Learned estimates of DFT results for possibly hypothetical materials (not calculations)

compound & functional & remark & ideal work of separation with unrelaxed surfaces [J/m^2] \\
\hline
largely disordered Al$_3$Ir/a-Al$_2$O$_3$ & ML-r²SCAN & a learned potential made the glass & 2.31 \\
OsV on amorphous HfSiO4 & ML-r²SCAN & a learned potential made the glass & 1.92 \\
Ru$_3$Be/a-ZrO$_2$ & ML-r²SCAN & a learned potential made the glass & 2.51 \\
Zr$_3$Bi/a-HfSiO$_4$ & ML-r²SCAN & a learned potential made the glass & 1.19 \\
crystalline Ti$_3$Ir/a-ZrO$_2$ & ML-r²SCAN & a learned potential made the glass & 4.70 \\
Os3Ru on amorphous HfO2 & ML-r²SCAN & a learned potential made the glass & 2.18 \\
crystalline HfTaN$_2$/a-HfSiO$_4$ & ML-r²SCAN & a learned potential made the glass & 0.79 \\
crystalline Zr$_3$MoC$_4$/a-ZrO$_2$, with 4.5 O/nm² at the interface & ML-r²SCAN & a learned potential made the glass & 3.86 \\
NiTi/a-HfO$_2$ & ML-r²SCAN & a learned potential made the glass & 3.42 \\
IrSc/a-HfO$_2$ & ML-r²SCAN & a learned potential made the glass & 3.66 \\
Zr$_3$Hf/a-Al$_2$O$_3$ & ML-r²SCAN & a learned potential made the glass & 3.71 \\
Sr3Sb on amorphous ZrO2 & ML-r²SCAN & a learned potential made the glass & 2.89 \\
RuHf/a-SiO$_2$ & ML-r²SCAN & a learned potential made the glass & 2.29 \\
Sb$_3$Pt/a-Al$_2$O$_3$ & ML-r²SCAN & a learned potential made the glass & 0.20 \\
Ta$_3$Ga/a-Al$_2$O$_3$ & ML-r²SCAN & a learned potential made the glass & 1.70 \\
Cr3Ni on amorphous HfO2 & ML-r²SCAN & a learned potential made the glass & 2.77 \\
AlSi$_3$/a-ZrO$_2$ & ML-r²SCAN & a learned potential made the glass & 2.39 \\
Pt$_3$Co/a-ZrO$_2$ & ML-r²SCAN & a learned potential made the glass & 1.64 \\
OsHf/a-Al$_2$O$_3$ & ML-r²SCAN & a learned potential made the glass & 3.30 \\
Mo$_3$Hf/a-HfSiO$_4$ & ML-r²SCAN & a learned potential made the glass & 2.15 \\
Tc$_3$Nb/a-HfO$_2$, with 4.5 O/nm² at the interface & ML-r²SCAN & a learned potential made the glass & 3.09 \\
crystalline MgMo on amorphous HfSiO4 with 2 O/nm² between them & ML-r²SCAN & a learned potential made the glass & 2.06 \\
SiRe/a-HfO$_2$ & ML-r²SCAN & a learned potential made the glass & 1.84 \\
BiHf/a-HfSiO$_4$ & ML-r²SCAN & a learned potential made the glass & 0.55 \\